Estimates for ideal, clean interfaces

According to ML-predicted r²SCAN+rVV10, the W(111) (Pm-3n)/Sc2Si2O7(010) (C2/m) interface (remark: this method failed a lab check: work of separation) has an interfacial work of separation of 2.22 J/m².

According to ML-predicted r²SCAN+rVV10, the RbPrSe2(0001) (R-3m)/AlTaO4(001) (Pbcn) interface has an interfacial work of separation of 0.39 J/m².

At the ML-predicted r²SCAN+rVV10 level, Al3Sc(111) on a MgWO4(010) substrate (remark: this method failed a lab check: a work of adhesion's change between two substrates) shows an interfacial work of separation of 0.73 J/m².

At the ML-predicted r²SCAN+rVV10 level, the Pd(111) (Fm-3m)/LaBO3(100) (Pnma) interface (remark: this method failed a lab check: work of separation) shows an interfacial work of separation of 1.19 J/m².

According to ML-predicted r²SCAN+rVV10, the TiSi(210) (Pnma)/TaON(100) (P21/c) interface (remark: this method failed a lab check: work of separation) has an interfacial work of separation of 1.79 J/m².

At the ML-predicted r²SCAN+rVV10 level, the NbSb2(20-1) (C2/m)/Os(0001) (P63/mmc) interface shows an interfacial work of separation of 2.9 J/m².

At the ML-predicted r²SCAN+rVV10 level, the RuB2(110) (Pmmn)/RuAs2(001) (Pnnm) interface (remark: this method failed a lab check: work of separation) shows an interfacial work of separation of 2.97 J/m².

According to ML-predicted r²SCAN+rVV10, the TaTe2(20-1) (C2/m)/MoO2(010) (P21/c) interface has an interfacial work of separation of 0.38 J/m².

At the ML-predicted r²SCAN+rVV10 level, Fm-3m Au(100) on I4/mmm CsAuCl3(001) (remark: this method failed a lab check: work of separation) shows an interfacial work of separation of 0.25 J/m².

At the ML-predicted r²SCAN+rVV10 level, P-3m1 Ta2C(01-11) on P63/mmc La(0001) shows an interfacial work of separation of 2.62 J/m².

At the ML-predicted r²SCAN+rVV10 level, the ScCl3(0001) (R-3)/ZrO2(111) (Fm-3m) interface shows an interfacial work of separation of 0.33 J/m².

At the ML-predicted r²SCAN+rVV10 level, Cmcm TaB(001) on Fm-3m YH2(110) shows an interfacial work of separation of 2.44 J/m².

According to ML-predicted r²SCAN+rVV10, the BaSnF6(11-20) (R-3)/CsO(011) (Immm) interface has an interfacial work of separation of 0.42 J/m².

According to ML-predicted r²SCAN+rVV10, the PrB6(111) (Pm-3m)/InGaO3(0001) (P63/mmc) interface (remark: this method failed a lab check: work of separation) has an interfacial work of separation of 1.33 J/m².

At the ML-predicted r²SCAN+rVV10 level, R-3c RhF3(01-12) on Pnnm FeP2(010) shows an interfacial work of separation of 2.13 J/m².

At the ML-predicted r²SCAN+rVV10 level, the LaCuO3(10-14) (R-3c)/ZrSe3(001) (P21/m) interface (remark: this method failed a lab check: work of separation) shows an interfacial work of separation of 0.41 J/m².